Estimates, from a fitted model

# ML-estimated total thermal conductivity [W/(m K)]; ML-estimated Debye temperature θ_D [kelvins]
Zr₃Ni₃As₄: 4.5 383
Zn₂In₀.₀₅Sn₀.₉₅: 37 245
Cu₁.₇₈Se₀.₉S₀.₁: 1.1 207
Zn₃Te₆Ge₂: 1.8 182
Ba₅Ca₆Al₂: 2.3 171
GePdSe: 3.5 298
Mn₃Ge₂O₆: 4.0 451
Nb₂PdS₆: 13 269
MgGeP2: 21 400
CaGeS₂: 2.2 314
Cu₄Te₆Cl₆O₁₃: 1.4 236
Al₃Ag₃Sb₂S₉: 0.52 218
Zn₃Hf₂Te₇: 1.0 178
neodymium oxyorthosilicate (Nd₂SiO₅): 2.8 418
HoPt₄N₁₂: 14 315
NaLuPdSe₄: 1.3 184
Be₃Bi₂Sb₂S₉: 1.0 240
ordered Ge₀.₂₅Sn₀.₇₅La₂: 1.3 195
MgSnP₂: 7.8 346
Si₀.₉₇Ge₀.₀₃: 49 605
Tl₀.₉₄Ho₀.₀₆BiS₂: 0.64 173
Zn0.97Fe0.006Ga0.014Mg0.005CO3 (R-3c): 3.4 538
Er₃Ta₆InO₂₁: 1.9 420
Er2Ge2Te7: 0.8 172
NdOSbSe2: 1.5 215
BaAg₂SiSe₄: 0.47 178
CsNd₇Si₆O₂₃: 1.6 437
Cu₀.₅₅Ag₀.₄InTe₁.₉Se₀.₁ (I4̄2d): 1.4 178
Ca₀.₃₃Sr₀.₆₇F₂: 3.7 403
BrO₆Ta₂: 3.1 317
Y₂.₉₆₄Pb₀.₀₃₆Fe₅O₁₂: 6.0 556
Cd₀.₇₈Mn₀.₂₂Se: 3.1 181